Surrogate-model predictions

[estimated HSE06] 4H-SiC, H_i-Mn_i complex: binding energy with the Fermi level at mid-gap = 1.42 eV
[ML-predicted HSE06] monoclinic HfO2, B on Hf's site next to Mg on Hf's site: binding energy when E_F lies at the host's own trapped hole's level = 0.77 eV